* PtRu2Ta3 (Cmmm, orthorhombic): ML-r2SCAN estimated E_g 0.00 eV
* Os3TiB6 (P-4c2, tetragonal): ML-r2SCAN estimated E_g 0.00 eV
* VLiO3 (R3c, rhombohedral): ML-r2SCAN average linear thermal expansion coefficient at room temperature 17.6 ×10⁻⁶ K⁻¹
* Ir3VHf4 (P3m1, trigonal): ML-r2SCAN estimated E_g 0.00 eV
* Cu2Se3O6 (Fm-3m, cubic): ML-r2SCAN+U bulk modulus 69 GPa
* Ga(010) on Bi2O3(010) (bismite type): ML-r2SCAN+rVV10 with HSE06 band edges Φ_Bn 1.09 eV
* (0001)-oriented YRbTe2 surface (R-3m, rhombohedral): ML-r2SCAN+rVV10 E_vac − E_VBM 1.72 eV
* Al3In2Ga3N8 (Pbca): ML-HSE06 ion-clamped dielectric constant 5.07
* a-Si0.8Ta0.2OxNy (N/(N+O) = 0.35): an ML model of a learned potential mass per unit volume 3.75 g/cc
* ZnSe–MgSSe (Se content 18.75%) heterointerface grown on GaAs(001): ML-HSE06 + spin-orbit coupling (remark: this method failed a lab check) valence-band edge of ZnSe above that of MgS0.8125Se0.1875 1.33 eV
* MgAg2GeS4 (I-4, tetragonal), temp. 300 K: ML-r2SCAN+rVV10 lattice thermal conductivity κ_l in the absence of isotopic disorder 0.60 W/m-K
* amorphous Al44B46Ni10: ML-r2SCAN (remark: a learned potential made the glass; the modulus is about 15% above a fully relaxed glass's) modulus of elasticity 160 GPa